# Approximate values from a learned model for materials that may not exist

amorphous Al47Si21Y17Ta15 oxide
functional: ML-DFT-r2SCAN
remark: a learned potential made the glass
formation energy: -3.2 eV/atom

MgTcF6 (space group R-3)
functional: ML-DFT-r2SCAN
hole mass: 14 m_e

Ga24SnSi5O48 (space group No. 10)
functional: ML-DFT-HSE06
estimated band gap: 4.3 eV

SrLaCaNbO6 (space group I-4)
functional: ML-DFT-HSE06
electronic permittivity: 4.0

(10-11)-oriented Sc3MgZn4 surface (space group No. 166)
functional: ML-DFT-r2SCAN
work function: 3.6 eV

amorphous Ge12Ga4Se49S35
functional: ML-DFT-HSE06
remark: a learned potential made the glass
estimated gap without tail states: 2.4 eV

Os3Mo/amorphous Al2O3 interface
functional: ML-DFT-r2SCAN
remark: a learned potential made the glass
unrelaxed work of separation: 2.0 J/m²

ZrWO4 (space group No. 141)
functional: ML-r2SCAN+U
hole mass: 2.1 m_e

(100)-oriented AgYW2O8 surface (space group No. 13)
functional: ML-DFT-r2SCAN
surface energy: 0.5 J/m²

film of ZnO(11-20) on Si(110)
functional: ML-r2SCAN+rVV10 with HSE06 band edges
valence offset (film less substrate): -2.1 eV

In impurity in Ru at T = 550 K
functional: ML-DFT-r2SCAN
free energy of segregation to grain boundaries: -0.7 eV

PtCoO2 contact to ZnSe(110)
functional: ML-DFT-r2SCAN
interface energy: -0.9 J/m²

HfV2O6 (space group No. 20)
functional: ML-r2SCAN+U+rVV10 and HSE06
static dielectric constant: 40

Cs8Mn2Ga7CoO22 (space group No. 1)
functional: ML-DFT-r2SCAN
formation energy: -1.9 eV per atom

Sr2GaCN (space group No. 11), H_i center, in the growth environment that most promotes this defect
functional: ML-r2SCAN with HSE06 band edges
remark: further charges may be stable
formation energy with Fermi level in mid gap: 0.2 eV

(110)-oriented K2AgErCl6 surface (space group No. 225)
functional: ML-r2SCAN+rVV10
surface energy: 0.3 J/m²

ScGa2 (space group No. 227)
functional: ML-DFT-r2SCAN
phonon-limited resistivity at 300 K: 27 μΩ cm

BaLaCuSe3 (space group No. 62), T = 300 K
functional: ML-r2SCAN+rVV10
isotopically pure lattice thermal conductivity: 1.6 W/(m K)

MoIr contact to AlAs(001)
functional: ML-r2SCAN with HSE06 band edges
remark: this method failed a lab check
electron barrier: 0.9 eV

Mn2SiAg2Hg2S9 (space group No. 9)
functional: ML-r2SCAN and r2SCAN+rVV10
electronic permittivity: 9

(001)-oriented Li2PC2 surface (space group No. 137)
functional: ML-DFT-r2SCAN
surface energy: 0.3 J/m²

In0.25Al0.5Ga0.25N–In0.0625Al0.5625Ga0.375N heterointerface (substrate: Al0.0625Ga0.9375N(0001))
functional: ML-HSE06 + SOC
remark: this method failed a lab check
electron barrier from the first layer into the second: 0.6 eV

GaAs(100) covered by Ti2O(01-11), lattice match 2
functional: ML-r2SCAN+rVV10
remark: this method failed a lab check
work of separation: 2.3 J/m²

amorphous Te0.68Bi0.15La0.09Ta0.08O1.92
functional: ML-r2SCAN+rVV10
remark: a learned potential made the glass
density: 6.2 g/cm³